Values estimated by a neural network for known or invented materials (not first-principles results).

When CdAl4As4S (space group #160) is calculated with ML-r2SCAN shifted to the HSE06 gap, the direct-transition absorption onset at α = 1 × 10⁴ cm⁻¹ is 2.69 eV.